Task: estimate the ML-r²SCAN result for cobalt-nickel-boron metallic glass (48 at.% Co, 36 at.% Ni and 16 at.% B) (remark: a learned potential made the glass; the modulus is about 15% above a fully relaxed glass's).
Answer: Young's modulus 149 GPa

Q: What does ML-r2SCAN+rVV10 give for amorphous boron-carbon-nitrogen (58 at.% B, 28 at.% C and 14 at.% N, density 2.530 g/cm³) (remark: a learned potential made the glass)?
A: The Young's modulus is 332 GPa.

Task: estimate the ML-r2SCAN+rVV10 result for a-Zr-Bi-Ti-O (cation ratio Zr:Bi:Ti = 56:32:12) (remark: a learned potential made the glass).
Answer: Young's modulus 97 GPa

Task: estimate the ML-r2SCAN+rVV10 result for a-Ta-In-Sn-O (cation ratio Ta:In:Sn = 35:33:32) (remark: a learned potential made the glass).
Answer: Young's modulus 110 GPa

Task: estimate the ML-r2SCAN+rVV10 result for a-B28.9Zr11.2O47.9N12 (remark: a learned potential made the glass).
Answer: Young's modulus 81 GPa

Task: estimate the ML-r2SCAN+rVV10 result for a-Y-Al-Zr-O (cation ratio Y:Al:Zr = 39:36:25) (remark: a learned potential made the glass).
Answer: Young's modulus 128 GPa

Task: estimate the ML-r2SCAN+rVV10 result for amorphous Si78Ca22 oxynitride with 18% N (remark: a learned potential made the glass).
Answer: Young's modulus 87 GPa

Task: estimate the ML-r2SCAN+rVV10 result for a-Si-Zr-P-O (cation ratio Si:Zr:P = 51:33:16) (remark: a learned potential made the glass).
Answer: Young's modulus 70 GPa